Estimates for ideal, clean interfaces

formula; theory; remark; work of separation [J/m²]
c-BN(110) on a cubic BeS(110) substrate; ML-r²SCAN+rVV10; -; 1.19
Fm-3m K2Te(111) on I4/mmm Ba2ZrS4(001); ML-r²SCAN+rVV10; -; 0.36
L21 Co2FeAl(110) on a rhombohedral BiFeO3(11-20) substrate; ML-r²SCAN+rVV10; this method failed a lab check: work of separation; 1.84
cubic CoCr2O4(110) on an α-Nd2S3(101) substrate; ML-r²SCAN+rVV10; -; 1.3
tetragonal BiOF(001) on a cubic InP(100) substrate; ML-r²SCAN+rVV10; -; 0.46
pyroxene-type BiGaO3(100) on an orthorhombic GeAsSe(001) substrate; ML-r²SCAN+rVV10; -; 0.39
W(110)/litharge-type PbO(001) stack; ML-r²SCAN+rVV10; this method failed a lab check: a work of adhesion's change between two substrates; 0.89
I4/mmm OsAl2(001) on P212121 Ag2SiO3(001); ML-r²SCAN+rVV10; -; 2.79
orthorhombic Si2CN4(100) on a rock-salt NaH(100) substrate; ML-r²SCAN+rVV10; -; 1.25
C2/m Pt3Si(11-1) on Pm-3m TaIr3(111); ML-r²SCAN+rVV10; -; 4.8
rhombohedral Ge4As2Te7(0001) on a zircon-type CaCrO4(100) substrate; ML-r²SCAN+rVV10; -; 0.34
tetragonal Ti5Se4(110) on a cubic CaSe(100) substrate; ML-r²SCAN+rVV10; this method failed a lab check: work of separation; 0.46
tetragonal MoSi2(110) on a cubic HfW2(111) substrate; ML-r²SCAN+rVV10; -; 5.04
La(001) on Li2O(110) (antifluorite structure); ML-r²SCAN+rVV10; this method failed a lab check: a work of adhesion's change between two substrates; 0.9
orthorhombic Cu2GeTe3(010) on a tetragonal Bi2O2Se(103) substrate; ML-r²SCAN+rVV10; this method failed a lab check: work of separation; 0.49
Rh(111)/scheelite-type LiYF4(101) stack; ML-r²SCAN+rVV10; this method failed a lab check: a work of adhesion's change between two substrates; 0.61
B27-TiB(001) on a monoclinic LuNbO4(110) substrate; ML-r²SCAN+rVV10; this method failed a lab check: work of separation; 2.58
tetragonal Zr3Te(101) on a tetragonal SrGa4(101) substrate; ML-r²SCAN+rVV10; -; 2.56
Pnma IrGe(011) on P63/mmc YCuO2(10-10); ML-r²SCAN+rVV10; this method failed a lab check: work of separation; 1.23
bcc W(100) on a trigonal AgScSe2(10-10) substrate; ML-r²SCAN+rVV10; this method failed a lab check: work of separation; 2.64
hexagonal PtSb(10-10) on a tetragonal NbAs(103) substrate; ML-r²SCAN+rVV10; -; 1.01
tetragonal NbAs(103) on a cubic BaSe(100) substrate; ML-r²SCAN+rVV10; this method failed a lab check: work of separation; 0.57
1T-PdTe2(0001) on a monoclinic TaSe3(10-2) substrate; ML-r²SCAN+rVV10; -; 0.34
rhombohedral Pt3Te4(0001) on a γ′-Cu3Al(001) substrate; ML-r²SCAN+rVV10; -; 1.15